Machine-learning estimates for materials that may not exist.

compound & space group & system & functional & remark & result \\
\hline
amorphous Sb16Ge13S71 & - & - & an ML model of a learned potential & - & density 3.05 g/cm³ \\
Y56ScTi4Al3 & Cmmm & - & ML-r2SCAN & - & estimated band gap 0.00 eV \\
amorphous As33Se67 & - & - & ML-r2SCAN+D3 & a learned potential made the glass & estimated gap without tail states 1.66 eV \\
CuZn (110) on BaSO4 (100) & - & - & ML-r2SCAN+rVV10 with HSE06 band edges & - & electron barrier 3.32 eV \\
BaAl2P4O14 & #2 & - & ML-r2SCAN & - & static dielectric constant 7.0 \\
ZnAl5Fe6 & #65 & - & ML-r2SCAN & - & formation energy -0.15 eV per atom \\
CdCuAgTeS4 & #7 & neutral missing Cu atom (VCu), at the Cu-rich extreme & ML-r2SCAN & - & formation energy 0.93 eV \\
YIr2/SiGe (100) metal-semiconductor junction & - & - & ML-r2SCAN with HSE06 band edges & this method failed a lab check & electron barrier 0.55 eV \\
Cr8ScHf2Y & #10 & - & ML-PBEsol & - & estimated band gap 0.00 eV \\
single-layer MoSi2N4 contacted by Rh (111) & - & - & ML-r2SCAN+rVV10 with HSE06 band edges & this method failed a lab check & electron barrier 0.72 eV \\
NaCaIrTe6 & F-43m & - & ML-r2SCAN & - & static dielectric constant 30.1 \\
SnTi3Ba8O7 & #29 & - & ML-r2SCAN & - & phonon-limited resistivity at 300 K 119 μΩ cm \\
Cu2Zn2TiLa4O12 & #64 & Zr atom occupying a La lattice site (ZrLa) & ML-r2SCAN with HSE06 band edges & further charges may be stable & transition level above valence band (+1/0) 2.48 eV \\
ZnGe3 & P63/mmc & - & ML-r2SCAN+rVV10 & - & shear modulus 28.3 GPa \\
non-crystalline Si0.53Ta0.28Al0.19O2.045 & - & - & ML-r2SCAN & a learned potential made the glass & formation energy -2.95 eV/atom \\
Zr9Sb2CN6 & #65 & (201)-oriented surface & ML-PBEsol & - & work function 3.23 eV \\
Al(001) on KBr(110) (rock salt structure) & - & - & ML-r2SCAN+rVV10 & this method failed a lab check & work of separation 0.29 J/m² \\
TiScMnO5 & #61 & (100)-oriented surface, from the bulk band edges & ML-r2SCAN+U & - & ionization energy 6.09 eV \\
Fe2Hf & #82 & - & ML-r2SCAN & - & mean linear thermal expansion at 300 K 8.2 ppm/K \\
Cu2Pt4Pd3 & #12 & (100)-oriented surface & ML-r2SCAN & - & adsorption energy of CH3 by r2SCAN 0.42 eV \\
Mg2Ta2TiMn2Ge8 & Pm & - & ML-r2SCAN & - & plasma frequency 2.36 eV \\
β-AlGaO3/β-Al1.5Ga0.5O3 on β-Al1.25Ga0.75O3(010) & - & - & an ML model of a dielectric-dependent hybrid + spin-orbit coupling & this method failed a lab check & hole barrier from the first layer into the second 0.14 eV \\
Co9Ga4CrMn3Y2 & #12 & (10-1)-oriented surface & an ML model of the study of adsorption in HSE06 (starting from r2SCAN's structures) & - & adsorption energy of H by HSE06 -0.98 eV \\
Mn2Rh2Ti3 & #12 & - & ML-r2SCAN & - & plasma frequency 2.69 eV \\